Approximate values from a learned model for known or invented materials.

With ML-r2SCAN+rVV10, we obtain for MgZnSi₂As₄ [No. 82] an average linear thermal expansion coefficient at 300 K of 5.4 ×10⁻⁶ K⁻¹.
Calculations on diyttrium tritelluride [No. 166] with ML-r2SCAN+rVV10 yield an average linear thermal expansion coefficient at 300 K of 12.6 ×10⁻⁶ K⁻¹.
With ML-r2SCAN+rVV10, we obtain for Zn4S3Se [P-43m] an average linear thermal expansion coefficient at 300 K of 7.1 ×10⁻⁶ K⁻¹.
With ML-r2SCAN, quasi-harmonic to first order, we obtain for Ru₃Sn [No. 194] a mean linear thermal expansion coefficient at 300 K from r2SCAN of 10.1 ×10⁻⁶ K⁻¹.